compound & space group & theory & formation energy [eV/atom] \\
\hline
Ca3La9Ag4Te4P13 & C2 & ML-r²SCAN+rVV10 & -1.32 \\
Mg17GaAl11 & Cm & ML-r2SCAN & -0.01 \\
orthorhombic W3OsC4 & Fmm2 & ML-r2SCAN & -0.05 \\
La3As2P & Immm & ML-r²SCAN+rVV10 & -1.82 \\